formula; functional; CPD [eV]
Pt2Si3(0001) (P63/mmc)/NbB2(10-11) (P6/mmm) stack; ML-r2SCAN+rVV10; 0.00